In0.25Ga0.75As0.0625Sb0.9375/InGaSb (In content 6.25%) heterojunction (substrate: InP(001))
functional: ML-HSE06 with spin–orbit coupling
remark: this method failed a lab check
conduction band offset of the second layer with respect to the first layer: 0.12 eV

InAs/GaAsSb (Sb content 68.75%) heterojunction (substrate: InP(110))
functional: ML-HSE06 with spin–orbit coupling
remark: this method failed a lab check
conduction band offset of the second layer with respect to the first layer: 0.69 eV

ZnCdSe (Zn content 68.75%)/Zn0.25Mg0.75S0.375Se0.625 heterojunction (substrate: InP(110))
functional: ML-HSE06 with spin–orbit coupling
remark: this method failed a lab check
conduction band offset of the second layer with respect to the first layer: 0.63 eV

ZnSTe (Te content 81.25%)/AlAsSb (Sb content 81.25%) heterojunction (substrate: In0.5Ga0.5As(001))
functional: ML-HSE06 with spin–orbit coupling
remark: this method failed a lab check
conduction band offset of the second layer with respect to the first layer: -0.15 eV

Al0.625Ga0.375As0.375P0.625/In0.125Al0.1875Ga0.6875As on GaAs(001)
functional: ML-HSE06 with spin–orbit coupling
remark: this method failed a lab check
conduction band offset of the second layer with respect to the first layer: 0.03 eV

GaAsP (P content 43.75%)/AlP heterojunction (substrate: AlAs(001))
functional: ML-HSE06 with spin–orbit coupling
remark: this method failed a lab check
conduction band offset of the second layer with respect to the first layer: -0.55 eV

GaSb/Al0.125Ga0.875Sb on InAs(110)
functional: ML-HSE06 with spin–orbit coupling
remark: this method failed a lab check
conduction band offset of the second layer with respect to the first layer: 0.07 eV

In0.6875Al0.3125As0.625P0.375/AlAs on In0.75Al0.25P(001)
functional: ML-HSE06 with spin–orbit coupling
remark: this method failed a lab check
conduction band offset of the second layer with respect to the first layer: 0.17 eV